Compound & Space group & Theory & Highest zone-centre LO frequency [cm⁻¹] \\
\hline
La$_4$Al$_4$InGa$_7$S$_{21}$O$_3$ & C2/c & ML-r2SCAN+rVV10 & 652 \\
RbPaBeF$_{12}$ & Cmcm & ML-r2SCAN+rVV10 & 994 \\
Ca$_3$EuRhO$_6$ & R$\bar{3}$c & ML-r²SCAN & 607 \\
Na3YCl6 & P21/c & ML-r²SCAN & 305 \\